Sr2HfO4 [P4_2/ncm] by ML-r²SCAN0 (remark: without LO-TO splitting) -> highest-frequency Γ mode without LO–TO splitting 804 1/cm
Sr2Ti2Cu2As2Se9 [Pc] by ML-r²SCAN (remark: without LO-TO splitting) -> highest-frequency Γ mode without LO–TO splitting 325 1/cm
Hg2MgS3 [Cc] by ML-r²SCAN+rVV10 (remark: without LO-TO splitting) -> highest-frequency Γ mode without LO–TO splitting 350 1/cm
Ag(BF4)2 [C2/m] by ML-r²SCAN+U+rVV10 (remark: without LO-TO splitting) -> highest-frequency Γ mode without LO–TO splitting 1209 1/cm
Zr3SeO5 [P31m] by ML-r²SCAN+rVV10 (remark: without LO-TO splitting) -> highest-frequency Γ mode without LO–TO splitting 669 1/cm
GaGe3N5 [P2_1] by ML-r²SCAN (remark: without LO-TO splitting) -> highest-frequency Γ mode without LO–TO splitting 912 1/cm
MgGeTe2 [R3m] by ML-r²SCAN+rVV10 (remark: without LO-TO splitting) -> highest-frequency Γ mode without LO–TO splitting 250 1/cm
ThTi3O8 [P2/c] by ML-HSE (remark: without LO-TO splitting) -> highest-frequency Γ mode without LO–TO splitting 831 1/cm
SrSm2ZnO5 [Pnma] by ML-r²SCAN (remark: without LO-TO splitting) -> highest-frequency Γ mode without LO–TO splitting 611 1/cm
Ca2SiO4 [P21/c] by ML-r²SCAN (remark: without LO-TO splitting) -> highest-frequency Γ mode without LO–TO splitting 987 1/cm
MnCr(PO4)2 [P1] by ML-r²SCAN+U (remark: without LO-TO splitting) -> highest-frequency Γ mode without LO–TO splitting 1186 1/cm
SrAuScSe3 [Cmcm] by ML-r²SCAN+rVV10 (remark: without LO-TO splitting) -> highest-frequency Γ mode without LO–TO splitting 234 1/cm
SrNi9Si4 [I4/mcm] by ML-r²SCAN (remark: without LO-TO splitting) -> highest-frequency Γ mode without LO–TO splitting 425 1/cm
Zn2Gd(BO3)2Cl [P2_1/m] by ML-r²SCAN (remark: without LO-TO splitting) -> highest-frequency Γ mode without LO–TO splitting 1429 1/cm
Zn4Te3S [Pmn2_1] by ML-r²SCAN+rVV10 (remark: without LO-TO splitting) -> highest-frequency Γ mode without LO–TO splitting 293 1/cm
TaNbO5 [Cc] by ML-r²SCAN (remark: without LO-TO splitting) -> highest-frequency Γ mode without LO–TO splitting 955 1/cm